Approximate values from a learned model:

MgHf₄(AsO₄)₆ (R-3)
functional: ML-DFT-r2SCAN
frequency of the uppermost LO branch as q → 0: 1031 cm-1

Be2V2O7 (P-1)
functional: ML-DFT-r2SCAN
frequency of the uppermost LO branch as q → 0: 1121 cm-1